Machine-learning estimates, not calculations

A pair made of a substitutional zirconium impurity at the aluminum site and a substitutional lithium impurity at the aluminum site in alpha-Al2O3 (R-3c) was studied in surrogate HSE06 (remark: shallow levels aren't counted), where its transition level below conduction band (+2/+1) equals 7.84 eV. A pair made of a substitutional calcium impurity at the gallium site and a substitutional carbon impurity at the nitrogen site in α-GaN was studied in surrogate HSE06 (remark: shallow levels aren't counted), where its transition level below conduction band (+4/+2) equals 2.58 eV.